| Crystal | Method | Remark | Work of separation W_sep [J/m2] |
|---|---|---|---|
| trigonal CaSb₂O₆(101̄1) with a hexagonal Sc₅Si₃(0001) overlayer | ML-r2SCAN+rVV10 | this method failed a lab check | 4.53 |
| cubic Ge(100) with an orthorhombic CaMnO₃(010) overlayer, lattice match 2 | ML-r2SCAN+rVV10 | this method failed a lab check | 2.42 |
| hexagonal TiB₂(0001) with a bcc Cs(110) overlayer | ML-r2SCAN+rVV10 | this method failed a lab check | 1.66 |
| bcc V(111) with a hexagonal Sc₅Ge₃(0001) overlayer | ML-r2SCAN+rVV10 | this method failed a lab check | 3.97 |